Estimated by a model fitted to DFT

MoO2(010) (P21/c)/InGaN2(010) (Pmc21) [wurtzite (10-10)] junction | surrogate r2SCAN+rVV10 (remark: this method failed a lab check: work of separation) | interface separation energy 1.51 J/m^2
P63mc MoN(10-11) on P6/mmm VB2(10-12) | surrogate r2SCAN+rVV10 | interface separation energy 3.69 J/m^2